Task: estimate the ML-r2SCAN result for the neutral point defect Vac_B in B3Mo4RhTiV3 [Amm2, orthorhombic] (B-rich).
Answer: E_f 2.98 eV

Task: estimate the ML-r2SCAN result for W5PtCo4 intermetallic [P-6m2, hexagonal].
Answer: shear modulus 126 GPa